Output of a DFT surrogate for possibly hypothetical materials (not calculations)

| Compound | Space group | System | Method | Remark | Result |
|---|---|---|---|---|---|
| hexagonal WS2(0001) grown on cubic KBr(110), coincidence cell 3 | - | - | ML-r²SCAN+rVV10 | this method failed a lab check | work per unit area to separate the interface into two free surfaces 0.21 J/m² |
| Ni5V3O7Se6 | Pmmn | - | ML-r²SCAN | - | plasma frequency ωp 1.74 eV |
| ZnSiO3 | C2/c | Al on Si's site | ML-HSE06 | further charges may be stable | (0/−1) thermodynamic transition level above the valence band edge 1.11 eV |
| orthorhombic Sc2Se3(001)/cubic SrTiO3(100) heterojunction | - | - | ML-r²SCAN+rVV10 with HSE06 band edges | - | Ev(Sc2Se3) - Ev(SrTiO3) 2.33 eV |
| SrAs2Se4 | P1 | (2-10) surface, from the bulk band edges | ML-r²SCAN+rVV10 | - | E_vac − E_VBM 5.37 eV |
| P2MnO6 | P4_2/mnm | P–Mn antisite pair, charge: 0 | ML-r²SCAN+U | - | formation energy of a close antisite pair 4.28 eV |
| VN/3C-SiC(001) | - | - | ML-r²SCAN | - | specific interfacial energy 1.11 J/m² |
| glassy iron-cobalt-yttrium (69 at.% Fe, 17 at.% Co and 14 at.% Y) | - | - | ML-r²SCAN | a learned potential made the glass | formation energy 0.08 eV per atom |
| Hg2ZnS3 | Cc | - | ML-TASK | - | estimated bandgap 1.18 eV |
| ScCoGe | Pnma | - | ML-GGA-PBEsol | - | bulk resistivity at room temperature 81 μΩ-cm |
| HfZr2TiMoOs3 | P4mm | - | ML-GGA-PBEsol | - | formation energy -0.45 eV per atom |
| LaMg4MnBi3I4O9 | P21/c | - | ML-r²SCAN+rVV10 | - | CBM effective mass 0.69 m_0 |